# ML estimates for real and hypothetical materials (not simulated directly)

Within ML-r2SCAN+U, CuInMo2O8 [P-3m1, no. 164] is found to have an energy offset of the next same-spin conduction band of 0.03 eV.
BaCaSbFeO6 [F-43m, no. 216] was studied in ML-r2SCAN+U, where its energy offset of the next same-spin conduction band equals 0.05 eV.